Surrogate-model predictions

film of Fm-3m zirconium nitride (100) on Im-3m tantalum (111); ML-r²SCAN+rVV10; work per unit area to separate the interface into two free surfaces: 3.3 J m⁻²
P6/mmm BaAg5(10-10) on Fm-3m BaO(100); ML-r²SCAN+rVV10 (remark: this method failed a lab check: work of separation); work per unit area to separate the interface into two free surfaces: 0.7 J m⁻²
film of P6_3/mcm Zr5Al3C (0001) on F-43m aluminum arsenide (111)B; ML-r²SCAN+rVV10 (remark: this method failed a lab check: work of separation); work per unit area to separate the interface into two free surfaces: 2.7 J m⁻²
film of P-62m SrP (10-10) on Pm-3m barium zirconate (110); ML-r²SCAN+rVV10; work per unit area to separate the interface into two free surfaces: 1.1 J m⁻²